Crystal	Symmetry	Theory	Optical permittivity ε_opt
CuS₅Sr₂U	Cmc2₁	ML-hybrid DFT (HSE06)	6.31